Q: What does ML-DFT (r2SCAN) give for monoclinic Sr2Ru2In3 in C2/m?
A: The interband ε2 (0.75 eV) is 37.

Q: What does ML-DFT (r2SCAN) give for orthorhombic TiAgIn in Pnma?
A: The interband ε2 (0.75 eV) is 37.

Q: What does ML-DFT (r2SCAN) give for Mg2RhIn3 in Pmma?
A: The interband ε2 (0.75 eV) is 38.

Task: estimate the ML-DFT (r2SCAN) result for Ti2Rh5 in P4/mbm.
Answer: interband ε2 (0.75 eV) 56